{"compound": "YGa6/Si(110) interface", "method": "ML-r2SCAN with HSE06 band edges", "remark": "this method failed a lab check", "φBn [eV]": 0.5}
{"compound": "amorphous SiO2–HfO2 dielectric stack incorporating a layer of Zr–Al–O with cation fractions of 75% Zr and 25% Al", "method": "ML-DFT-r2SCAN", "remark": "a learned potential made the glass; this method failed a lab check; the HfO2 is largely crystalline", "ΔVth [V]": -0.03}